The (111) surface plane of CdNa2Br4 (Pbam, #55) (from the bulk band edges) was studied in ML-DFT-r2SCAN, where its VBM depth below vacuum equals 6.87 eV.
amorphous Al2O3 with a CrPt metal gate was studied in ML-DFT-r2SCAN (remark: a learned potential made the glass; this method failed a lab check), where its effective work function of the metal on the dielectric equals 4.66 eV.